Output of a DFT surrogate for possibly hypothetical materials

[ML-r2SCAN+U] CaV2BrO6 [P1] (remark: without LO-TO splitting): highest zone-center phonon = 919 cm⁻¹
[ML-r²SCAN] CaPtTeO6 [P-31c], (0001) surface: ionization energy = 4.56 eV
[an ML model of a learned potential] amorphous Sr60Si35Ti5 oxynitride with 40% N: density = 3.98 g/cm³
[ML-r²SCAN] La3CBi [Pnma]: shear modulus = 27.8 GPa
[ML-r2SCAN+U] AlInNi₂O₅ [I4̄, No. 82]: electron effective mass = 0.35 electron masses
[ML-r²SCAN] Cu₅Co₃LiSi₂ [P2₁/m, No. 11]: plasma frequency = 3.37 eV
[ML-HSE06] monoclinic BiBa₂SbO₆, substitutional chlorine on the oxygen site (remark: further charges may be stable): transition level above valence band (+1/0) = 2.59 eV
[ML-r²SCAN] KPF₆ (potassium hexafluorophosphate) [R3̄m, No. 166]: electronic permittivity = 1.86
[ML-r2SCAN+U] RuFeAcO₆ [P312, No. 149]: hole mass = 4.9 m_e
[ML-r2SCAN+U] ScFeTeO₆ [P4₂nm, No. 102], at 300 kelvin: isotopically pure lattice thermal conductivity = 14.7 W/(m K)
[ML-r2SCAN+rVV10] InScMnS₃ [P1, No. 1]: shear modulus = 19.2 GPa
[ML-HSE06] Y6InGe2Te3 [C2/m]: predicted band gap = 0.00 eV
[ML-RPBE] CuGa₃CrMn₂ScO₁₂ (2 0 1̄) surface [C2, No. 5]: adsorption energy of H by RPBE = -0.95 eV
[ML-r2SCAN+rVV10 with HSE06 band edges] Na₂PtO₂ (011) (Immm)/KNbO₃ (010) (Amm2) interface, fit 2: valence offset (film less substrate) = 2.58 eV
[ML-r2SCAN+rVV10] bilayer TaVTe3 (remark: this method failed a lab check): work of separation = 0.333 J/m²
[ML-HSE06 + spin-orbit coupling] CdSe–Zn₀.₅₆₂₅Mg₀.₄₃₇₅Se₀.₈₁₂₅Te₀.₁₈₇₅ heterointerface, coherently strained to (110)-oriented InP (remark: this method failed a lab check): hole barrier from the first layer into the second = 0.18 eV
[ML-r2SCANh] NaLaS₂ (sodium lanthanum disulfide) [R3̄m, No. 166]: predicted band gap = 3.48 eV
[ML-r2SCAN+rVV10] Y₂RaTe₄ [I4̄2d, No. 122]: shear modulus = 22.8 GPa
[ML-r2SCAN and r2SCAN+rVV10] CoY₇Br₁₂ [R3̄, No. 148]: static dielectric constant = 10.1
[an ML model of a dielectric-dependent hybrid + spin-orbit coupling] KSb₀.₇₅Nb₀.₂₅O₃–BiGaO₃ heterointerface, coherently strained to (001)-oriented YGa₀.₂₅Lu₀.₇₅O₃ (remark: this method failed a lab check): electron barrier from the first layer into the second = 1.45 eV
[ML-r²SCAN] BaGeN2 [Cmce]: static dielectric constant = 17.8
[ML-r2SCAN+rVV10 with HSE06 band edges] P4/mmm CuAu(101) on P-3m1 CaMg2N2(0001) (remark: this method failed a lab check): electron barrier = 2.57 eV
[an ML model of a dielectric-dependent hybrid + spin-orbit coupling] NaSb₀.₇₅Ta₀.₂₅O₃–LaY₀.₂₅Al₀.₇₅O₃ heterointerface, coherently strained to (001)-oriented NaTa₀.₇₅Sb₀.₂₅O₃ (remark: this method failed a lab check): electron barrier from the first layer into the second = 2.46 eV
[ML-r2SCAN+rVV10 with HSE06 band edges] Ag₂SiTe₂S [Cmc2₁, No. 36], antisite sulfur on the tellurium sublattice, growth conditions giving the lowest defect formation energy (remark: further charges may be stable): formation energy with Fermi level in mid gap = 0.05 eV